Estimates, from a fitted model

In what follows, the ML-estimated hardness of La1 O2 Sn2 is taken as 4.33 GPa.

Near room temperature, the ML-estimated Knoop hardness of Ni0.8K0.2H1.96 (nickel potassium hydride) (I4/mmm) is 3.97 GPa.

Q: What is the ML-estimated Knoop hardness of Ti0.55V0.45C (titanium vanadium carbide) (Fm-3m)?
A: 7194 HV.